Properties predicted by machine learning:

[an ML model of a dielectric-dependent hybrid+SOC] SrSn0.75Ge0.25O3/AgTaO3 on PbZr0.25Hf0.75O3(001) (remark: this method failed a lab check): hole barrier from the first layer into the second = -0.79 eV
[an ML model of a dielectric-dependent hybrid+SOC] β-Ti₁.₂₅In₀.₂₅Sc₀.₅O₃–β-AlGa₀.₇₅In₀.₂₅O₃ heterointerface, strained to β-Al₀.₅Ga₁.₅O₃ (001) (remark: this method failed a lab check): hole barrier from the first layer into the second = 0.80 eV
[an ML model of a dielectric-dependent hybrid+SOC] sodium antimonate–potassium metaantimonate heterointerface, strained to NdScO₃ (001) (remark: this method failed a lab check): hole barrier from the first layer into the second = -0.25 eV
[an ML model of a dielectric-dependent hybrid+SOC] KTaO3/PbSnO3 on KTa0.25Nb0.75O3(001) (remark: this method failed a lab check): hole barrier from the first layer into the second = -0.61 eV
[an ML model of a dielectric-dependent hybrid+SOC] SrHf0.25Ge0.75O3/KTaO3 on AgNb0.75Sb0.25O3(001) (remark: this method failed a lab check): hole barrier from the first layer into the second = 0.28 eV
[an ML model of a dielectric-dependent hybrid+SOC] bismuth scandate–Sr₀.₅Ba₀.₅GeO₃ heterointerface, strained to BaHf₀.₂₅Ti₀.₇₅O₃ (001) (remark: this method failed a lab check): hole barrier from the first layer into the second = 0.59 eV
[an ML model of a dielectric-dependent hybrid+SOC] Ca₀.₅Sr₀.₅HfO₃–Pb₀.₅Sr₀.₅HfO₃ heterointerface, strained to Sr₀.₅Pb₀.₅SnO₃ (001) (remark: this method failed a lab check): hole barrier from the first layer into the second = -1.22 eV
[an ML model of a dielectric-dependent hybrid+SOC] Y₀.₅Bi₀.₅Ga₀.₂₅Lu₀.₇₅O₃–AgNb₀.₇₅Ta₀.₂₅O₃ heterointerface, strained to KTa₀.₂₅Sb₀.₇₅O₃ (001) (remark: this method failed a lab check): hole barrier from the first layer into the second = 0.44 eV